Within ML-r2SCAN+rVV10, Hf5H3I15F2 (space group P3) is found to have an electron effective mass along the c axis of 3.2 m_0.

Within ML-r2SCAN+rVV10, RbLiAl2Br8 (space group R-3) is found to have an electron effective mass along the c axis of 0.41 m_0.

Li₂BH₆NCl₂ (space group Cmc2₁) was studied in ML-r2SCAN+rVV10, where its electron effective mass along the c axis equals 0.72 m_0.

Within ML-r2SCAN+rVV10, TaInS₄ (space group P2/c) is found to have an electron effective mass along the c axis of 0.62 m_0.

AsSF (space group R3m) was studied in ML-r2SCAN+rVV10, where its electron effective mass along the c axis equals 1.06 m_0.

Within ML-r²SCAN, CDP (space group I-42d) is found to have an electron effective mass along the c axis of 0.49 m_0.

CsKIrN3Cl2F5 (space group P-1) was studied in ML-r2SCAN+rVV10, where its electron effective mass along the c axis equals 18.2 m_0.

Within ML-r2SCAN+rVV10, Sr2SeTe (space group P4/mmm) is found to have an electron effective mass along the c axis of 0.42 m_0.